ScSbSe$_3$ in R3m, no. 160, antisite Se on the Sb sublattice, growth conditions giving the lowest defect formation energy; ML-r2SCAN+rVV10 with HSE06 band edges (remark: further charges may be stable); ΔH$_f$ (E$_F$ = E$_{VBM}$ + E$_g$/2) 0.0 eV
Gd$_2$MoO$_6$ in C2/c, no. 15; ML-DFT (r2SCAN); shear modulus of elasticity 54 GPa
Cu9Sn8Bi3 in R-3m; ML-hybrid DFT (HSE06); predicted energy gap 0.0 eV
amorphous Y$_2$O$_3$/Ga$_2$AsP gate stack; ML-r2SCAN with hybrid band edges (remark: a learned potential made the glass; this method failed a lab check); conduction-band offset ΔE$_c$ (insulator relative to the semiconductor) 1.3 eV
amorphous Te52Zr48 oxide; ML-DFT (r2SCAN) (remark: a learned potential made the glass); static relative permittivity 19
YTlPbCl6 in P-31c; ML-r2SCAN+rVV10; m$_e$* 1.8 m_e
monolayer GaS on Pb(100); ML-r2SCAN+rVV10 with HSE06 band edges (remark: this method failed a lab check); Schottky barrier Φ$_n$ 0.5 eV
RbLaPtO3 in C2/m; ML-DFT (r2SCAN); static dielectric constant 13